Estimates only: a machine-learned model predicted what each named method would give, and no value below is a calculation or measurement. Some random noise has been added.

The estimated r2SCAN prediction for the interface segregation energy (referenced to the dopant inside the semiconductor, negative if the best interface site attracts it) of the Na interstitial at the interface of Ge (111) with an overlayer of TaNi2 (remark: an idealized interface) is about -1.1 eV.
Checked the estimated r²SCAN+rVV10 relaxed separation work for Sn (100) bonded to NbN (001) (rock salt type) with B at 2.1 atoms per nm² in between (remark: this method has passed no lab check, and failed one on pairs that react) and got 1.5 J m-2.
Modelling the Ni–Mn complex (Ni_{Ti}–Mn_{i}) in tetragonal strontium titanate with estimated HSE06, one finds that the binding energy (positive if they attract) (between neutral defects) is 5.3 eV.
The value we adopt for the estimated r2SCAN work of separation (relaxed separated slabs minus the joined interface, per unit area, with the impurity on its preferred side) of the Mg (0001)/LaB6 (111) (calcium hexaboride type) interface after the addition of B at an areal density of 2.5 nm^-2 (remark: not checked against measurements) is 1.30 J m-2.
The estimated r²SCAN+rVV10 value of the separation energy per unit area (after relaxation, impurity kept on the side that minimizes the energy) for Al2O3 (100) (β-gallia structure) covered first with 13.3 atoms of H per square nanometre and then with Sn (100) (remark: this method failed a lab check: a work of adhesion's change between two substrates) is about 0.50 J m-2.
Checked the estimated HSE06 Eb for neutral defects (isolated defects minus complex) for the vacancy–titanium complex (V_O–Ti_i) in bixbyite diindium trioxide (Ia-3) and got 1.04 eV.
The entry for the interface between Ag (111) and Ti-terminated Ti5Si3 (0001) (Mn5Si3 type) containing N at a dose of 6.3e14 cm^-2 (remark: not checked against measurements) records the estimated r2SCAN relaxed work of separation (impurity left on the energetically preferred surface) as 0.53 J m-2.
For the interface between Ag (001) and TaN (10-10) (tungsten carbide structure) containing an amount of H equivalent to 1/3 ML (remark: this method has passed no lab check, and failed one on pairs that react), estimated r²SCAN+rVV10 gives the relaxed work of separation (cost per unit area of detaching the film, with the impurity on the more favourable face) as 0.4 J m-2.
Question: For vanadium on Si's site next to interstitial Co in diamond cubic Si (Fd-3m), what is the pairing energy (positive = bound) for neutral pair from neutral constituents in estimated HSE06? Answer: about 1.5 eV.
In the estimated HSE06 description of a Sb atom occupying a Ge lattice site neighboring a Co atom occupying a Ge lattice site (Sb_Ge–Co_Ge) in zinc-blende SiGe (F-43m, atomically ordered alloy), the E_bind (isolated defects minus complex) for neutral defects is 1.56 eV.
We consider RuAl (110) bonded to Al2O3 (100) (β-gallia structure) with Si at 0.62 monolayer coverage in between (remark: this method failed a lab check: a work of adhesion's change between two substrates), for which the estimated r²SCAN+rVV10 relaxed interfacial work of separation is 0.48 J m-2.
Property: binding energy (positive if they attract) (between neutral defects); system: a vacancy–Na defect pair (V_Zn–Na_i) in zinc-blende ZnTe; estimated HSE06 value: about 2.71 eV.
[estimated HSE06] The pair binding energy for neutral pair from neutral constituents (energy cost of separating the pair) for a defect pair of a vanadium atom occupying a Sn lattice site and an interstitial Zr atom in tetragonal SnO is about -0.3 eV.
Estimated HSE06 | the As(Si)–Pt(Si) pair in silicon | binding energy of the complex (energy cost of separating the pair) for neutral pair from neutral constituents | 1.48 eV
The short answer is that the estimated HSE06 binding energy (positive if they attract) (between neutral defects) for As on N's site next to interstitial Mn in Si2N2O (Cmc21) is 1.01 eV.
